A fitted model's guesses for real and hypothetical materials (not calculations).

When Be9 Fe2 N8 (C2/m, #12) is calculated with ML-r²SCAN, the m$_{h}$ is 2.24 m_0.
We ran ML-r2SCAN, averaged at 300 K, over all directions on Cd2 Ge1 O6 Ti1 (R3, #146) and found that its average effective mass of holes is 2.79 m_0.
We ran ML-r2SCAN+rVV10 on Al4 Au3 Li1 Mg4 O12 (C2/m, #12) and found that its m$_{h}$ is 0.91 m_0.
We ran ML-r2SCAN+rVV10 on Br5 S3 Sb3 Sn1 (P1, #1) and found that its m$_{h}$ is 1.52 m_0.